According to ML-r2SCAN, Al3PtGe3 [C2/m] has a lightness in the CIE L*a*b* color space of 78.